Formula  Symmetry  Functional  Remark  Result
Ag1 O7 P2 Y1  C2  ML-r2SCAN meta-GGA  -  electron band mass 0.56 m_e
CoB (001) (Pnma) on ZnO (11-20) (P63mc)  -  ML-r2SCAN+rVV10  this method failed a lab check  work of interfacial separation 2.03 J/m2